Estimates, from a fitted model

Columns: ML-estimated energy gap [eV]; ML-estimated energy of formation [eV/atom]; ML-estimated bulk modulus K [GPa]; ML-estimated low-frequency dielectric constant; ML-estimated melting point T_m [K]
CaZnSe₀.₉Te₀.₁O is 3.00 -2.02 67 11.2 1600
Cd₂SmInTe₅ is 1.12 -0.78 32.5 16.7 1100
SnIN is 1.67 -0.07 35.4 12.7 970
La₂In₀.₂₃₁Ga₀.₀₉₉SbS₅ is 1.83 -1.65 51 25.9 1400
CuRuSCl₂ is 0.88 -0.64 63 10.1 900
Zn₂Sb₄GeTe₁₀ (P4₂/mbc) is 0.42 -0.22 31.2 63 790
Mg2Nb2O7 is 4.12 -2.97 129 15.6 1700
AgC2ClH2N2Se2 is 3.23 0.03 14.4 7.0 500
SnSe₀.₀₃S₁.₉₇ is 2.17 -0.52 29.8 13.6 1000
Cu0.544Na0.136Ag0.3InTe2 is 0.91 -0.36 34.9 13.0 980
NaMgAsS₄ (Ama2) is 2.72 -0.87 27.4 9.3 840
SrH₂V₄O₁₂ is 2.68 -2.32 46.9 9.9 930
Cs₂Na₃GeB₃As₆ is 1.48 -0.31 21.0 10.4 950
RbNb3(PO3)4 is 2.92 -2.57 41.0 14.0 1200
ScTe₁₄P₂H₇ is 1.05 -0.13 15.0 13.5 570
La₀.₉₅Y₀.₀₅TaN₂O is 2.02 -2.17 189 151 2200
CsAl(SnSe₃)₂ is 2.11 -0.82 20.1 11.4 1000
Sr₄MoN₄Cl₂ is 2.65 -1.51 50 10.8 1500
HfMgN2 is 2.58 -1.69 193 36.7 2800
Na₃NdF₆ is 9.49 -3.55 48.8 7.8 1200
Sr2GeO4 is 5.08 -2.86 88 11.2 2100
RbAg₅O₃ (Pmma) is 1.56 -0.42 47.8 9.6 970
TeAuI₇ is 1.27 -0.11 12.3 9.6 490
rubidium bisulfide is 4.42 -0.90 14.0 6.1 590
Gd₆PtO₁₂ is 2.64 -3.24 159 17.2 2300
Al0.2P0.8 is 1.06 -0.34 76 14.8 1200
Cd₂SiIrO₆ is 1.14 -1.72 170 12.5 1500
Mn₂FeSi₂O₇ is 3.77 -2.54 126 9.3 1500
TmCu₂.₇₆Ag₀.₂₄Te₃ is 0.37 -0.62 53 16.9 1300
PdI₁.₆Br₀.₄O₆ (Pbca) is 1.58 -0.30 27.1 7.1 630
Fe0.27O5Sc1.73Ti is 2.69 -3.47 182 25.0 2000
Ca2HoTaO6 is 4.65 -3.52 151 25.0 2600